Q: What does ML-r2SCAN give for Ba8PtGe2O14 (space group C2/m, no. 12)?
A: The Poisson ratio is 0.312.

Task: estimate the ML-r2SCAN result for Be3Zn9In4Ni12Te2 (space group P-4, no. 81).
Answer: width of hyperbolic range 0.000 eV